Machine-learning estimates, not calculations

* CaF2 [Fm-3m], Mo migration by the interstitial mechanism, fluorite-type, charge +1: ML-estimated r2SCAN activation energy for migration 1.82 eV
* alpha-quartz GeO2 [P3121], Cl_i defect next to the Cu interstitial: surrogate HSE06 (remark: shallow levels aren't counted) transition level above valence band (+3/+2) 0.43 eV
* monoclinic HfO2, one Sn atom in place of a host Hf atom next to Be at an interstitial site: ML-predicted HSE06 binding energy (positive if they attract) (Sn_Hf(-2) + Be_i(0) → Sn_Hf–Be_i(-2)) 0.55 eV
* hexagonal GaN, indium in place of one gallium atom next to molybdenum replacing a gallium atom: estimated HSE06 binding energy for all-neutral constituents 0.05 eV
* SiGe, ordered as zinc blende (the real alloy is random), As_Si-In_Ge complex: estimated HSE06 energy gain upon As_Si(+1) + In_Ge(-1) → As_Si–In_Ge(0) 0.65 eV
* β-Si3N4, complex of B on the Si site and substitutional Re on the Si sublattice: ML-HSE06 binding energy (positive if they attract) (B_Si(-1) + Re_Si(-1) → B_Si–Re_Si(-2)) -0.19 eV
* wurtzite AlN, complex of the S_N substitutional defect and a single In atom replacing Al at nearest-neighbour separation: surrogate HSE06 binding energy for In_Al(0) + S_N(0) + e⁻ → In_Al–S_N(-1) 0.3 eV
* bulk 2H-MoS2, complex of a Ca_Mo substitution and La substituting for Mo: surrogate HSE06 (remark: shallow levels aren't counted) transition level for -1/-2 relative to the VBM 0.95 eV
* α-quartz SiO2 [P3221], substitutional selenium on the oxygen sublattice beside fluorine replacing an oxygen atom: ML-HSE06 Fermi-level-dependent binding energy at mid-gap 0.59 eV
* HfZrO4 [Pc], N-on-O substitution adjacent to a vacant Zr site, an ordered alloy: surrogate HSE06 (remark: shallow levels aren't counted) ε(+3/+1) above the valence band maximum 1.88 eV
* B4 ZnO, As_Zn-Cu_Zn complex: estimated HSE06 energy gain upon As_Zn(+2) + Cu_Zn(0) → As_Zn–Cu_Zn(+2) 0.36 eV
* 4H-SiC, F atom at an interstitial site beside Ag at a C site: estimated HSE06 (remark: shallow levels aren't counted) ε(0/-1) − E_V 1.55 eV
* α-Al2O3, interstitial Cu atoms [0]: estimated r2SCAN diffusion barrier 1.51 eV
* InGaZnO4 [P2/m], single P atom replacing Ga and K at a site normally held by Zn side by side, an ordered alloy: ML-predicted HSE06 binding energy (positive if they attract) (K_Zn(0) + P_Ga(+2) → K_Zn–P_Ga(+2)) 0.57 eV
* C-type Y2O3, F_O substitutional defect next to one C atom in place of a host Y atom: surrogate HSE06 (remark: shallow levels aren't counted) E(0/-2) − E_VBM 4.34 eV
* BN [F-43m], vacancy of N next to interstitial Cu: estimated HSE06 binding energy for v_N(0) + Cu_i(+1) → v_N–Cu_i(+1) 3.41 eV
* rutile SnO2 [P42/mnm], Li atom at an interstitial site beside C replacing an O atom: ML-HSE06 charge-conserving binding energy for C_O(-1) + Li_i(+1) → C_O–Li_i(0) 0.54 eV
* rhombohedral LaAlO3 [R-3c], first-neighbour pair formed by Li occupying one Al site and N at a site normally held by O: ML-HSE06 binding energy (positive if they attract) (Li_Al(-2) + N_O(0) → Li_Al–N_O(-2)) 0.12 eV
* silicon, vacancy-mediated Sn_Si (V_Si partner) in the +1 charge state: ML-HSE06 hopping barrier for long-range diffusion 1.76 eV
* Si2N2O [Cmc21], nearest-neighbor pair of an extra, interstitial Na atom and La on the Si site: ML-predicted HSE06 (remark: shallow levels aren't counted) ε(+1/0) measured down from the conduction band edge 5.63 eV
* ZnS [F-43m], interstitial Ta atoms in charge state +3, zinc-blende: ML-HSE06 migration energy 1.28 eV
* hafnon (HfSiO4), In_Hf-Zr_Hf complex: estimated HSE06 (remark: shallow levels aren't counted) E(0/-1) − E_VBM 0.44 eV
* β-Ga2O3, interstitial Ga next to interstitial Li: estimated HSE06 binding energy (positive if they attract) (between neutral defects) -0.02 eV
* zinc-blende InP [F-43m], substitutional Al on the In sublattice next to an extra, interstitial In atom: ML-HSE06 binding energy (Fermi level at the conduction band's bottom) 0.3 eV
* ZnSe, Be on Zn moving with a neighbouring V_Zn in the -2 charge state, zinc-blende: surrogate r2SCAN migration barrier 1.49 eV
* C [Fd-3m], Sn-on-C substitution next to a single Cu atom replacing C: estimated HSE06 (remark: shallow levels aren't counted) energy of the +1/0 transition above the valence band top 1.15 eV
* hexagonal La2O3, N_O substitution beside Be in place of one La atom: ML-predicted HSE06 (remark: shallow levels aren't counted) location of ε(-2/-3) above the valence band edge 5.1 eV
* Pt [Fm-3m], vacancy-mediated Ga diffusion, fcc, on Pt's site, paired with a vacancy of Pt: surrogate r2SCAN rate-limiting migration barrier 1.23 eV
* bixbyite Sc2O3, Cr at an interstitial site and F at a site normally held by O on neighbouring sites: ML-predicted HSE06 (remark: shallow levels aren't counted) E_C − ε(+2/+1) 1.88 eV
* alpha-SnO [P4/nmm], La_Sn-Sc_Sn complex: ML-predicted HSE06 (remark: shallow levels aren't counted) charge transition level (+2/0) below the conduction band minimum 0.54 eV
* diamond-cubic Ge, substitutional Zn on the Ge site with Zn occupying one Ge site as its nearest neighbour: ML-HSE06 binding energy when E_F lies at mid-gap -1.01 eV
* anatase TiO2, Ge-on-Ti substitution paired with one Re atom in place of a host Ti atom at nearest-neighbour distance: estimated HSE06 (remark: shallow levels aren't counted) ε(+3/+2) − E_V 2.69 eV